# Learned estimates of DFT results (not first-principles results)

When Al$_{0.25}$In$_{0.75}$As/Ga$_{0.4375}$In$_{0.5625}$Sb grown on GaAs(001) is calculated with ML-HSE06 + spin-orbit coupling (remark: this method failed a lab check), the barrier height for electrons going from In$_{0.75}$Al$_{0.25}$As to In$_{0.5625}$Ga$_{0.4375}$Sb is 0.11 eV.